Approximate values from a learned model for known or invented materials:

When Zr2Si/β-Ga2O3(100) is calculated with ML-r²SCAN, the specific interfacial energy is -2.93 J m-2.

When ScIr2 on BAs(001) is calculated with ML-r²SCAN, the specific interfacial energy is 0.68 J m-2.

When Co/GaN(000-1) is calculated with ML-r²SCAN, the specific interfacial energy is 2.75 J m-2.

We ran ML-r²SCAN on Au2Bi/Ge(001) and found that its specific interfacial energy is 0.42 J m-2.

We ran ML-r²SCAN on Ni2Ge on 4H-SiC(0001) and found that its specific interfacial energy is 1.46 J m-2.

We ran ML-r²SCAN on PtPb4/InGaAs2(001) and found that its specific interfacial energy is 0.59 J m-2.

We ran ML-r²SCAN on Ca2In/α-Ga2O3(0001) and found that its specific interfacial energy is -3.91 J m-2.

When W5Si3/Ga2AsP(001) is calculated with ML-r²SCAN, the specific interfacial energy is 1.52 J m-2.

When HfMo2/CdS(0001) is calculated with ML-r²SCAN, the specific interfacial energy is -0.35 J m-2.

When NiAs/6H-SiC(000-1) is calculated with ML-r²SCAN, the specific interfacial energy is 1.49 J m-2.

We ran ML-r²SCAN on Nb6C5/GaN(10-10) and found that its specific interfacial energy is 1.55 J m-2.

We ran ML-r²SCAN on Ti5Si3/Cd2SeTe(110) and found that its specific interfacial energy is 0.66 J m-2.

We ran ML-r²SCAN on VP/AlN(10-10) and found that its specific interfacial energy is 2.58 J m-2.

We ran ML-r²SCAN on Ti3Ir/ZnO(0001) and found that its specific interfacial energy is -4.45 J m-2.

When LaZn5/Si(111), with Ga segregated at the interface is calculated with ML-r²SCAN, the specific interfacial energy is 0.48 J m-2.

We ran ML-r²SCAN on Co on CdSe(0001) and found that its specific interfacial energy is 1.78 J m-2.

We ran ML-r²SCAN on Hf2Ga/N-terminated diamond(110) and found that its specific interfacial energy is 4.11 J m-2.

We ran ML-r²SCAN on PtBi2/Cd2SeTe(001) and found that its specific interfacial energy is 0.61 J m-2.

When Co2P/4H-SiC(000-1) is calculated with ML-r²SCAN, the specific interfacial energy is 1.52 J m-2.

We ran ML-r²SCAN on ScP/AlSb(001) and found that its specific interfacial energy is 0.92 J m-2.

We ran ML-r²SCAN on NbPd3/β-Ga2O3(100) and found that its specific interfacial energy is 0.92 J m-2.

When IrGe on CdTe(001) is calculated with ML-r²SCAN, the specific interfacial energy is 1.01 J m-2.

When IrSi/diamond(111) is calculated with ML-r²SCAN, the specific interfacial energy is 3.32 J m-2.

We ran ML-r²SCAN on YRh5/InAlP2(001) and found that its specific interfacial energy is -1.36 J m-2.

When RuZn3/Ga2AsSb(001) is calculated with ML-r²SCAN, the specific interfacial energy is 0.81 J m-2.

We ran ML-r²SCAN on PtSn/InGaAs2(110) and found that its specific interfacial energy is 0.71 J m-2.

When Pt2Ga3 on CdSe(000-1) is calculated with ML-r²SCAN, the specific interfacial energy is 0.71 J m-2.

We ran ML-r²SCAN on IrSn/GaAs(110) and found that its specific interfacial energy is 0.77 J m-2.

We ran ML-r²SCAN on TiCu/6H-SiC(0001) and found that its specific interfacial energy is 1.07 J m-2.

When TiC/Ge(110) is calculated with ML-r²SCAN, the specific interfacial energy is 0.69 J m-2.

When PdSb2/InAlP2(110) is calculated with ML-r²SCAN, the specific interfacial energy is 0.87 J m-2.

We ran ML-r²SCAN on WN on AlGaSb2(001) and found that its specific interfacial energy is -1.38 J m-2.